Surrogate-model predictions

{"compound": "β-Ga2O3", "system": "F on the O sublattice with one P atom in place of a host Ga atom as its nearest neighbour", "method": "ML-predicted HSE06", "binding energy for E_F pinned at mid-gap [eV]": -0.9}
{"compound": "4H-SiC", "system": "B on Si's site next to In on C's site", "method": "surrogate HSE06", "binding energy for B_Si(-1) + In_C(0) → B_Si–In_C(-1) [eV]": 1.57}
{"compound": "wurtzite GaN", "system": "C in place of one N atom paired with Ca in place of one Ga atom", "method": "surrogate HSE06", "complex binding energy, C_N(+1) + Ca_Ga(+1) → C_N–Ca_Ga(+2) [eV]": 2.18}
{"compound": "sinoite (Si2N2O)", "system": "oxygen on the silicon site beside manganese substituting for silicon", "method": "estimated HSE06", "binding energy when E_F lies at mid-gap [eV]": 1.16}
{"compound": "rhombohedral LaAlO3", "space_group": "R-3c", "system": "In_Al-Na_Al complex", "method": "ML-predicted HSE06", "energy gain upon In_Al(0) + Na_Al(+1) → In_Al–Na_Al(+1) [eV]": 0.1}
{"compound": "anatase (TiO2)", "system": "S atom occupying an O site paired with an Y atom occupying a Ti site", "method": "ML-HSE06", "energy released by the reaction S_O(0) + Y_Ti(-1) → S_O–Y_Ti(-1) [eV]": -0.11}
{"compound": "wurtzite AlN", "space_group": "P63mc", "system": "Cd_Al-H_i pair", "method": "ML-predicted HSE06", "pair binding energy (Cd_Al(0) + H_i(+1) → Cd_Al–H_i(+1)) [eV]": 0.51}
{"compound": "B4 ZnO", "system": "complex of an extra F atom between lattice sites and the Fe_Zn substitutional defect at nearest-neighbour separation", "method": "ML-estimated HSE06", "binding energy of the neutral pair [eV]": 1.98}
{"compound": "zinc-blende GaAs", "system": "complex of a Mo_Ga substitution and interstitial lithium", "method": "surrogate HSE06", "energy gain upon Mo_Ga(0) + Li_i(+1) → Mo_Ga–Li_i(+1) [eV]": 0.17}
{"compound": "alpha-quartz SiO2", "space_group": "P3221", "system": "F on O's site next to Fe on Si's site", "method": "estimated HSE06", "binding energy (positive if they attract) (between neutral defects) [eV]": 5.48}
{"compound": "alpha-Al2O3", "space_group": "R-3c", "system": "nitrogen interstitial beside a Ga_Al substitution", "method": "ML-predicted HSE06", "reaction energy gain for Ga_Al(-2) + N_i(-1) → Ga_Al–N_i(-3) [eV]": -0.31}
{"compound": "rock-salt MgO", "system": "complex of germanium in place of one magnesium atom and substitutional germanium on the magnesium sublattice", "method": "surrogate HSE06", "fixed-charge binding energy for Ge_Mg(0) + Ge_Mg(+2) → Ge_Mg–Ge_Mg(+2) [eV]": 0.53}
{"compound": "A-type La2O3", "system": "Ba at a site normally held by La paired with interstitial H at nearest-neighbour distance", "method": "ML-estimated HSE06", "binding energy for Ba_La(0) + H_i(+1) → Ba_La–H_i(+1) [eV]": 0.28}
{"compound": "m-ZrO2", "system": "interstitial Fe beside W on the Zr site", "method": "ML-HSE06", "binding energy (positive if they attract) (W_Zr(0) + Fe_i(0) → W_Zr–Fe_i(0)) [eV]": 0.39}
{"compound": "zinc-blende GaP", "system": "As on P's site next to interstitial C", "method": "ML-HSE06", "binding energy for all-neutral constituents [eV]": 0.33}
{"compound": "rutile GeO2", "system": "Mo occupying one Ge site as a nearest neighbour of substitutional Sb on the Ge site", "method": "estimated HSE06", "defect-pair binding energy for Mo_Ge(+2) + Sb_Ge(+1) → Mo_Ge–Sb_Ge(+3) [eV]": -0.66}
{"compound": "tungstenite (WS2)", "space_group": "P63/mmc", "system": "Na_W-Be_i complex", "method": "surrogate HSE06", "binding energy (positive if they attract) (Fermi level at the valence band's top) [eV]": 1.9}
{"compound": "cubic BN", "system": "In on B's site next to Sn on B's site", "method": "ML-predicted HSE06", "binding energy of the +2 complex [eV]": -0.72}
{"compound": "tetragonal SrTiO3", "system": "Mo on Sr's site next to Zr on Ti's site", "method": "estimated HSE06", "neutral binding energy [eV]": 0.03}
{"compound": "monoclinic HfO2", "space_group": "P21/c", "system": "interstitial Co next to interstitial F", "method": "estimated HSE06", "defect-pair binding energy for Co_i(0) + F_i(-1) → Co_i–F_i(-1) [eV]": 0.32}
{"compound": "diamond (C)", "system": "first-neighbour pair formed by one H atom in place of a host C atom and F at an interstitial site", "method": "estimated HSE06", "binding energy (positive if they attract) (Fermi level at the valence band's top) [eV]": 2.01}
{"compound": "zinc-blende SiGe", "system": "nearest-neighbor pair of an extra, interstitial chromium atom and phosphorus on the silicon site, an ordered alloy", "method": "ML-estimated HSE06", "association energy for P_Si(+1) + Cr_i(0) → P_Si–Cr_i(+1) [eV]": 0.23}
{"compound": "Hf0.5Zr0.5O2 in hafnia's polar orthorhombic form, with Hf and Zr in alternate (001) planes", "system": "Ca_Zr-Y_Hf pair", "method": "estimated HSE06", "binding energy (positive if they attract) (Ca_Zr(0) + Y_Hf(-1) → Ca_Zr–Y_Hf(-1)) [eV]": 0.28}
{"compound": "zinc-blende InP", "system": "As on In's site next to Zn on In's site", "method": "ML-estimated HSE06", "binding energy (positive if they attract) (Fermi level at mid-gap) [eV]": 0.54}
{"compound": "Si", "system": "complex formed by a substitutional oxygen atom and a vanadium interstitial defect", "method": "ML-HSE06", "binding energy (neutral defects, isolated defects minus complex) [eV]": 2.24}
{"compound": "zircon-type HfSiO4", "system": "complex of a Ti_Si substitution and a K_i interstitial", "method": "ML-predicted HSE06", "binding energy (positive if they attract) (Ti_Si(-1) + K_i(-1) → Ti_Si–K_i(-2)) [eV]": 0.54}
{"compound": "wurtzite BeO", "system": "Lu_Be-Zn_Be pair", "method": "ML-HSE06", "charge-neutral pair binding energy [eV]": 0.82}
{"compound": "bulk 2H-WSe2", "system": "Sn on the W sublattice adjacent to a single H interstitial", "method": "surrogate HSE06", "binding energy with pair and constituents neutral [eV]": 1.44}
{"compound": "β-Si3N4", "system": "1NN complex of P on the N sublattice with Ti substituting for Si", "method": "ML-predicted HSE06", "binding energy of the pair in charge state +3 [eV]": 1.44}
{"compound": "molybdenite (MoS2)", "space_group": "P63/mmc", "system": "P on the S sublattice and substitutional B on the Mo site on neighbouring sites", "method": "ML-predicted HSE06", "binding energy (positive if they attract) (between neutral defects) [eV]": 1.21}
{"compound": "bixbyite Y2O3", "system": "complex of iron in place of one yttrium atom and sodium on the yttrium site", "method": "ML-HSE06", "fixed-charge binding energy for Fe_Y(0) + Na_Y(-2) → Fe_Y–Na_Y(-2) [eV]": 0.23}
{"compound": "ZrSiO4", "space_group": "I41/amd", "system": "nearest-neighbor pair of an iron atom at an interstitial site and potassium substituting for silicon", "method": "estimated HSE06", "energy released by the reaction K_Si(-1) + Fe_i(+1) → K_Si–Fe_i(0) [eV]": 2.88}